Y₃S₄ [#65], (100) surface
functional: ML-RPBE
H adsorption energy (RPBE): 0.5 eV